Surrogate-model predictions

4H-SiC, As-on-C substitution adjacent to an O-on-Si substitution | ML-HSE06 hybrid DFT (remark: shallow levels aren't counted) | (2+/+) CTL above the VBM: 0.26 eV
α-Al2O3, Ga-on-O substitution adjacent to a Ni interstitial defect | surrogate HSE06 hybrid DFT (remark: shallow levels aren't counted) | (4+/3+) CTL above the VBM: 1.95 eV